{"formula": "RhPt7Cu4", "sg": "P-3m1", "xc": "ML-r²SCAN", "estimated band gap [eV]": 0.00}
{"formula": "Ba7Ga4As9", "sg": "Pmmn", "xc": "ML-r²SCAN+rVV10", "K0 [GPa]": 42.9}
{"formula": "Rb8AuI4Cl3", "sg": "R-3m, rhombohedral", "xc": "ML-r²SCAN+rVV10", "formation energy per atom [eV/atom]": -1.72}
{"formula": "a-Hf0.8Al0.2O1.267N0.422", "xc": "ML-r²SCAN with HSE06's shift", "remark": "a learned potential made the glass; this method failed a lab check", "estimated band gap energy by the Tauc method [eV]": 3.90}
{"formula": "Ag", "sg": "P6_3/mmc, hexagonal", "case": "dilute solid solution of niobium", "xc": "ML-r²SCAN", "enthalpy of solution from the pure element [eV]": 1.84}
{"formula": "Fe77Nb14B9 metallic glass", "xc": "ML-r²SCAN", "remark": "a learned potential made the glass", "mass per unit volume [g cm⁻³]": 7.74}
{"formula": "CuZn (110)/SrO (110) (rock salt type) interface", "xc": "ML-r²SCAN+rVV10", "remark": "this method failed a lab check", "work of interfacial separation per unit area [J m-2]": 1.38}
{"formula": "Ta3VNi2(010) surface", "sg": "Fmm2, orthorhombic", "xc": "ML-r²SCAN", "surface energy γ [J m-2]": 2.82}
{"formula": "PuTiF7", "sg": "P21", "xc": "ML-r²SCAN+U", "formation energy per atom [eV/atom]": -3.86}
{"formula": "Ti4O7", "sg": "P1, triclinic", "xc": "ML-r²SCAN+U", "effective hole mass [m_0]": 10.4}
{"formula": "SrGa3Ag2Rh6(10-10) surface", "sg": "P-3m1, trigonal", "xc": "ML-r²SCAN", "workfunction [eV]": 3.83}
{"formula": "K0.5Ag0.5NbO3/KTa0.25Sb0.75O3 heterojunction on a (001) LaInO3 substrate", "xc": "an ML model of a dielectric-dependent hybrid + SOC", "remark": "this method failed a lab check", "CBO (KTa0.25Sb0.75O3 relative to K0.5Ag0.5NbO3) [eV]": -0.74}
{"formula": "a-Si0.69Lu0.31O0.292N1.035", "xc": "ML-r²SCAN+rVV10", "remark": "a learned potential made the glass", "mass per unit volume [g cm⁻³]": 5.17}
{"formula": "a-Ga4Si10Te13Se73", "xc": "ML-r²SCAN with HSE06's shift", "remark": "a learned potential made the glass; this method failed a lab check", "estimated band gap energy by the Tauc method [eV]": 1.21}
{"formula": "MnBeNi6", "sg": "P4/mmm, tetragonal", "xc": "ML-GGA-PBEsol", "bulk resistivity at room temperature [μΩ cm]": 6.1}
{"formula": "Y3PtAl3", "sg": "C2/m", "case": "Y migration by the interstitial mechanism, path: the easiest", "xc": "ML-r²SCAN on a learned potential's paths", "Em [eV]": 0.65}
{"formula": "Hf14Hg3Ge3", "sg": "P6_3/mmc, hexagonal", "case": "Hf_i migration, path: the easiest", "xc": "ML-r²SCAN on a learned potential's paths", "Em [eV]": 0.80}
{"formula": "Sm3Pd2Mo3(010) surface", "sg": "Cmcm, orthorhombic", "xc": "ML-RPBE", "nitrogen adsorption energy calculated with the RPBE functional [eV]": -1.10}
{"formula": "a-Nb51Sb49", "xc": "ML-r²SCAN+rVV10", "remark": "a learned potential made the glass", "per-atom formation energy [eV/atom]": -0.09}
{"formula": "Ta5In2Sn2Ge2Mo5", "sg": "P2/m, monoclinic", "xc": "ML-r²SCAN", "ħω_p [eV]": 2.63}
{"formula": "KRbTa2O6", "sg": "P2_1/c, monoclinic", "xc": "ML-r²SCAN", "electron effective mass m* [m_0]": 0.89}
{"formula": "K2Ba4SbAsO2", "sg": "Cmcm", "xc": "ML-r²SCAN+rVV10", "effective hole mass [m_0]": 0.48}
{"formula": "Al(SH)Se", "sg": "Cm, monoclinic", "xc": "ML-r²SCAN", "electron effective mass m* [m_0]": 0.49}
{"formula": "UB6O12", "sg": "P-1", "case": "at 300 K", "xc": "ML-r²SCAN", "κL (isotopically pure) [W m⁻¹ K⁻¹]": 3.09}